Estimates, from a fitted model

For each compound: ML-estimated lattice component of the thermal conductivity [W/(m K)]; ML-estimated melting point T_m [K]; ML-estimated heat of formation [eV/atom]
TiMnPd2, 5.1, 1616, -0.51
SrSm6Ge6Ru7Sb12, 2.00, 1496, -0.66
TiFeBiO, 4.74, 1404, -1.19
Tm0.96In0.1Te0.9, 2.70, 1979, -1.44